Predictions of a model fitted to DFT for possibly hypothetical materials (not first-principles results):

formula & space group & system & theory & remark & result \\
\hline
InAs$_{1-x}$P$_{x}$ (x = 0.4375)/Al$_{0.75}$Ga$_{0.25}$As$_{0.6875}$P$_{0.3125}$ grown on GaSb(110) & - & - & ML-HSE06 + SOC & this method failed a lab check & electron barrier from the first layer into the second 0.44 eV \\
hexagonal TaSi$_{2}$(0001)/hexagonal Mg(10-11) & - & - & ML-r2SCAN+rVV10 & this method failed a lab check & work of separation 2.31 J/m² \\
Mg$_{2}$RhIrO$_{8}$ & #65 & neutral oxygen-site vacancy, O-rich chemical potentials & ML-DFT-r2SCAN & - & formation energy 1.42 eV \\
(100) RbSrAsO$_{3}$ surface & #198 & - & ML-DFT-r2SCAN & - & surface energy 0.39 J/m² \\
amorphous ZrO2 on SiGe & - & - & ML-r2SCAN with hybrid band edges, after melting in r2SCAN & this method failed a lab check & electron barrier 1.46 eV \\
Sr$_{12}$Mn$_{2}$O$_{9}$F$_{10}$ & #46 & - & ML-DFT-r2SCAN & - & mean electron effective mass 0.57 electron masses \\
Al$_{3}$CrTe & #15 & - & ML-r2SCAN+rVV10 & - & plasma frequency 1.91 eV \\
(0001) Cr$_{2}$Ir$_{3}$O surface & #187 & - & ML-RPBE & - & adsorption energy of N by RPBE -0.22 eV \\